Machine-learning estimates, not calculations

ML-estimated r2SCAN+rVV10 run on Ca(001) on W-ended W2B(001) (CuAl2 structure) (remark: this method has passed no lab check, and failed one on pairs that react) finished: ideal work of separation (W_sep) = 2.49 J/m²
ML-estimated r2SCAN+rVV10 run on hexagonal TaGe2(10-11) on top of monoclinic MoO2(100) finished: separation work = 1.6 J/m²
ML-estimated r2SCAN+rVV10 run on cubic Pd(111) on top of orthorhombic SrRuO3(100) finished: separation work = 2.35 J/m²
ML-estimated r2SCAN+rVV10 run on tetragonal NbPd3(001) on top of orthorhombic ScGe2(001) finished: separation work = 3.5 J/m²
ML-estimated r2SCAN+rVV10 run on cubic AlP(111)B on top of InSe(0001) (P63/mmc) finished: separation work = 0.26 J/m²
ML-estimated r2SCAN+rVV10 run on AlPO4(10−12) with an Al(001) overlayer (remark: this method failed a lab check: a work of adhesion's change between two substrates) finished: ideal work of separation (W_sep) = 0.71 J/m²
ML-estimated r2SCAN+rVV10 run on cubic Al(110) on top of orthorhombic YFeO3(001) (remark: this method failed a lab check: work of separation) finished: separation work = 2.34 J/m²
ML-estimated r2SCAN+rVV10 run on cubic CuBr(110) on top of cubic MgAl2O4(100) finished: separation work = 0.65 J/m²
ML-estimated r2SCAN+rVV10 run on rhombohedral NaInS2(10-14) on top of cubic AlP(100) finished: separation work = 1.06 J/m²
ML-estimated r2SCAN+rVV10 run on Al-terminated V2AlC(0001) with a Zn(0001) overlayer (remark: this method has passed no lab check, and failed one on pairs that react) finished: ideal work of separation (W_sep) = 1.7 J/m²
ML-estimated r2SCAN+rVV10 run on hexagonal Hf5Ge3(10-10) on top of orthorhombic SrNbO3(010) finished: separation work = 2.98 J/m²
ML-estimated r2SCAN+rVV10 run on hexagonal YbSi2(10-11) on top of tetragonal CuInTe2(110) (remark: this method failed a lab check: work of separation) finished: separation work = 0.87 J/m²
ML-estimated r2SCAN+rVV10 run on tetragonal CuAl2(110) on top of hexagonal LiPd(10-11) finished: separation work = 2.67 J/m²
ML-estimated r2SCAN+rVV10 run on C2/c Li3TaO4(001) on P4/nmm BaHCl(001) finished: separation work = 0.53 J/m²
ML-estimated r2SCAN+rVV10 run on Fd-3m YRh2(100) on F-43m ZnTe(100) (remark: this method failed a lab check: work of separation) finished: separation work = 1.8 J/m²
ML-estimated r2SCAN+rVV10 run on cubic Rh(111) on top of hexagonal LaZn5(11-21) finished: separation work = 3.77 J/m²
ML-estimated r2SCAN+rVV10 run on Ca-terminated CaTiO3(010) with an Ir(001) overlayer (remark: this method failed a lab check: a work of adhesion's change between two substrates) finished: ideal work of separation (W_sep) = 1.82 J/m²
ML-estimated r2SCAN+rVV10 run on orthorhombic FeAl3Si2(001) on top of tetragonal Ba2CaWO6(110) (remark: this method failed a lab check: work of separation) finished: separation work = 2.41 J/m²
ML-estimated r2SCAN+rVV10 run on hexagonal WC(10-11) on top of cubic Co2FeAl(111) finished: separation work = 4.56 J/m²
ML-estimated r2SCAN+rVV10 run on hexagonal Ti2GaC(0001) on top of orthorhombic NiGe(001) finished: separation work = 3.88 J/m²
ML-estimated r2SCAN+rVV10 run on tetragonal MgH2(110) on top of cubic AlSb(110) finished: separation work = 0.89 J/m²
ML-estimated r2SCAN+rVV10 run on monoclinic Nb2O5(100) on top of cubic Mg2Sn(111) finished: separation work = 1.04 J/m²
ML-estimated r2SCAN+rVV10 run on hexagonal Li3N(10-10) on top of cubic CdF2(110) finished: separation work = 1.97 J/m²
ML-estimated r2SCAN+rVV10 run on Pm-3n Mo3Si(111) on P63/mmc Zn(0001) finished: separation work = 3.32 J/m²
ML-estimated r2SCAN+rVV10 run on rhombohedral NiS(02-21) on top of cubic Mo3Si(110) finished: separation work = 3.64 J/m²
ML-estimated r2SCAN+rVV10 run on P6/mmm LaGa2(10-12) on Fm-3m SrS(100) (remark: this method failed a lab check: work of separation) finished: separation work = 0.9 J/m²
ML-estimated r2SCAN+rVV10 run on cubic NdMg2(110) on top of tetragonal Mo3B2(100) finished: separation work = 3.32 J/m²
ML-estimated r2SCAN+rVV10 run on orthorhombic Cs2P3(111) on top of hexagonal CdS(10-10) finished: separation work = 0.42 J/m²
ML-estimated r2SCAN+rVV10 run on orthorhombic Sr3SiO(100) on top of monoclinic Cu2GeS3(010) finished: separation work = 1.89 J/m²
ML-estimated r2SCAN+rVV10 run on hexagonal AuSn(10-11) on top of cubic AlP(110) (remark: this method failed a lab check: work of separation) finished: separation work = 1.08 J/m²
ML-estimated r2SCAN+rVV10 run on orthorhombic V3B4(110) on top of cubic SrSe(100) (remark: this method failed a lab check: work of separation) finished: separation work = 0.96 J/m²
ML-estimated r2SCAN+rVV10 run on cubic NiSi2(111) on top of monoclinic ZnWO4(110) (remark: this method failed a lab check: work of separation) finished: separation work = 1.36 J/m²